Machine-learning estimates (not simulated directly)

Calculations on Y2H2SeSO2 in No. 5 with ML-r²SCAN yield a hole mass of 0.9 m_e.
Calculations on Cs$_2$La$_2$Zr$_6$Ti$_3$O$_{22}$ in Pbca with ML-r²SCAN yield a hole mass of 8 m_e.
Calculations on Na$_2$PuSbTe$_4$ in P2/m with ML-r²SCAN+rVV10 yield a hole mass of 1.0 m_e.
With ML-r²SCAN, we obtain for Mn$_4$Bi$_6$Se$_{12}$S in R32 a hole mass of 1.4 m_e.
With ML-r²SCAN+rVV10, we obtain for B$_9$H$_{19}$O$_4$AsAl in P2$_1$ a hole mass of 8 m_e.
With ML-r²SCAN, we obtain for K$_2$Pt(H$_2$O$_2$)(CN)$_4$ in C2/c a hole mass of 0.7 m_e.
Calculations on AgAs$_2$ in P2$_1$/c with ML-r²SCAN yield a hole mass of 0.4 m_e.
With ML-r²SCAN, we obtain for Sr$_2$CrO$_5$ in I4mm a hole mass of 2.8 m_e.
With ML-r²SCAN, we obtain for CaGa$_2$As$_2$ in R-3m a hole mass of 0.14 m_e.
Calculations on Cs$_2$Cd$_3$Te$_4$ in Ibam with ML-r²SCAN+rVV10 yield a hole mass of 1.0 m_e.
With ML-r²SCAN+rVV10, we obtain for Ge$_{17}$H$_{14}$N$_2$O$_4$ in P-1 a hole mass of 1.5 m_e.
With ML-r²SCAN+U, we obtain for FeCrSn(PO$_4$)$_3$ in R3c a hole mass of 5 m_e.
Calculations on BaTbAsTe in R3m with ML-r²SCAN+rVV10 yield a hole mass of 0.4 m_e.
With ML-r²SCAN+rVV10, we obtain for SbAsSe$_3$ in P3m1 a hole mass of 0.4 m_e.
Calculations on Ca$_4$Ag$_4$I$_3$Br$_9$ in C2/c with ML-r²SCAN+rVV10 yield a hole mass of 2.4 m_e.
Calculations on ZrSnSeS$_3$ in Pmn2$_1$ with ML-r²SCAN+rVV10 yield a hole mass of 0.8 m_e.
Calculations on Ac$_2$PtO$_6$ in P2$_1$/c with ML-r²SCAN yield a hole mass of 7 m_e.
With ML-r²SCAN+rVV10, we obtain for Rb$_3$Li$_3$Cl$_8$ in C2/c a hole mass of 4 m_e.
Calculations on Zr$_2$(PO$_4$)$_2$(SeO$_4$) in Cc with ML-r²SCAN yield a hole mass of 5 m_e.
Calculations on RaSrNb$_4$O$_{12}$ in P4/mmm with ML-r²SCAN yield a hole mass of 2.4 m_e.
Calculations on BaGa2O4 in Ama2 with ML-r²SCAN yield a hole mass of 3 m_e.
With ML-r²SCAN+U, we obtain for ZnNi15Si8O32 in C2/m a hole mass of 4 m_e.
Calculations on Li$_2$HfTi$_3$Bi$_2$O$_{12}$ in Cc with ML-r²SCAN, averaged at 300 K, over all directions yield a mean hole mass of 4 mₑ.
Calculations on Zn$_3$Hg$_3$As$_4$P$_2$O$_{21}$ in Pbca with ML-r²SCAN yield a hole mass of 8 m_e.